Surrogate-model predictions

CuAlSe2(110) (I-42d) on a CdF2(110) (Fm-3m) substrate; estimated r²SCAN+rVV10; ideal work of separation (W_sep) 1.4 J/m²
Ca(001) bonded to Al-terminated 211 MAX-type Ti2AlN(0001); estimated r²SCAN+rVV10 (remark: this method has passed no lab check, and failed one on pairs that react); separation work 1.6 J/m²
Pt2B(0001) (P63/mmc) on a GaSb(110) (F-43m) substrate; estimated r²SCAN+rVV10 (remark: this method failed a lab check: work of separation); ideal work of separation (W_sep) 2.1 J/m²
Pm-3m ScAl3(100) on P-3m1 CaMg2Bi2(0001); estimated r²SCAN+rVV10 (remark: this method failed a lab check: work of separation); ideal work of separation (W_sep) 1.1 J/m²
Ru(0001) bonded to orthorhombic perovskite-type CaSnO3(001); estimated r²SCAN+rVV10 (remark: this method failed a lab check: a work of adhesion's change between two substrates); separation work 2.3 J/m²
LaB6(111) (Pm-3m) on a RbErO2(0001) (R-3m) substrate; estimated r²SCAN+rVV10 (remark: this method failed a lab check: work of separation); ideal work of separation (W_sep) 0.3 J/m²
Ni(001) on ZrSi(111) (FeB structure); estimated r²SCAN+rVV10 (remark: this method has passed no lab check, and failed one on pairs that react); separation work 4.1 J/m²
Pm-3m FeNi3(100) on I41/amd Zr9S2(001); estimated r²SCAN+rVV10; ideal work of separation (W_sep) 4.2 J/m²
Ta2N(10-10) (P-31m) on a TiS3(10-1) (P21/m) substrate; estimated r²SCAN+rVV10 (remark: this method failed a lab check: work of separation); ideal work of separation (W_sep) 2.6 J/m²
Na(110) (Im-3m) on a Ba2PbO4(110) (I4/mmm) substrate; estimated r²SCAN+rVV10 (remark: this method failed a lab check: work of separation); ideal work of separation (W_sep) 1.5 J/m²
Zr3Te(100) (I-4) on a ZrRh3(110) (Pm-3m) substrate; estimated r²SCAN+rVV10; ideal work of separation (W_sep) 4.5 J/m²
IrGe4(0001) (P3121) on a MnPd(110) (P4/mmm) substrate; estimated r²SCAN+rVV10; ideal work of separation (W_sep) 2.7 J/m²
FeNi3(100) (Pm-3m) on a Ca2GeO4(100) (Pnma) substrate; estimated r²SCAN+rVV10 (remark: this method failed a lab check: work of separation); ideal work of separation (W_sep) 0.8 J/m²
Ni2Si(001) (Pnma) on a BaO2(001) (I4/mmm) substrate; estimated r²SCAN+rVV10 (remark: this method failed a lab check: work of separation); ideal work of separation (W_sep) 3.4 J/m²
Re(0001) bonded to X2 oxyorthosilicate-type Y2SiO5(001); estimated r²SCAN+rVV10 (remark: this method failed a lab check: a work of adhesion's change between two substrates); separation work 1.1 J/m²
V3B4(110) (Immm) on a NaI(100) (Fm-3m) substrate; estimated r²SCAN+rVV10 (remark: this method failed a lab check: work of separation); ideal work of separation (W_sep) 0.5 J/m²
SrPd5(10-10) (P6/mmm) on a RbCaF3(100) (Pm-3m) substrate; estimated r²SCAN+rVV10 (remark: this method failed a lab check: work of separation); ideal work of separation (W_sep) 0.7 J/m²
Pm-3m TmIn3(110) on P63/mmc MgMoN2(0001); estimated r²SCAN+rVV10 (remark: this method failed a lab check: work of separation); ideal work of separation (W_sep) 1.9 J/m²
Pt2Si(101) (I4/mmm) on an YB4(100) (P4/mbm) substrate; estimated r²SCAN+rVV10; ideal work of separation (W_sep) 2.9 J/m²
Pt2Si(100) (I4/mmm) on a KAuO2(010) (Pmmm) substrate; estimated r²SCAN+rVV10 (remark: this method failed a lab check: work of separation); ideal work of separation (W_sep) 0.5 J/m²
YZn(111) (Pm-3m) on a ZrNi3(10-10) (P63/mmc) substrate; estimated r²SCAN+rVV10; ideal work of separation (W_sep) 3.5 J/m²
TmIn3(111) (Pm-3m) on a C(111) (Fd-3m) substrate; estimated r²SCAN+rVV10 (remark: this method failed a lab check: work of separation); ideal work of separation (W_sep) 4 J/m²
Ir(001) on ZnF2(110) (rutile structure); estimated r²SCAN+rVV10 (remark: this method failed a lab check: a work of adhesion's change between two substrates); separation work 0.8 J/m²
TiGa3(001) (I4/mmm) on a NbIr3(110) (Pm-3m) substrate; estimated r²SCAN+rVV10; ideal work of separation (W_sep) 4.9 J/m²